Learned estimates of DFT results (not simulated directly)

Task: estimate the ML-r²SCAN+U result for BaMn2O9P2 (C2).
Answer: G 32.0 GPa

Task: estimate the ML-r2SCAN meta-GGA result for the (001) surface of TmNbO4 (C2/c) (from the bulk band edges) (remark: 4f levels left out).
Answer: ionization energy 7.77 eV

Q: What does ML-r2SCAN meta-GGA give for MgB3O4(OH)3·H2O (P21)?
A: The ΔE_f is -1.98 eV per atom.

Task: estimate the ML-r²SCAN+U and HSE06 result for HgMnSe2O8 (C2/m).
Answer: static dielectric constant κ 8.8

Task: estimate the ML-r2SCAN meta-GGA result for the (021) face of NaSr3SiBi3 (Pban).
Answer: specific surface energy 0.52 J/m^2

Q: What does ML-HSE06 hybrid DFT give for the (11-1) face of ZnAgPS4 (P21/c) (from the bulk band edges)?
A: The ionization energy is 6.65 eV.

Task: estimate the ML-r²SCAN+rVV10 result for WC(10-10) covered by Bi4Te3(10-11), fit 3 (remark: this method failed a lab check).
Answer: separation work 1.46 J/m^2

Task: estimate the ML-r²SCAN+rVV10 with HSE06 band edges result for a Na3P(0001)/K2S(110) stack.
Answer: valence band offset ΔE_v (positive if lower in K2S) 1.59 eV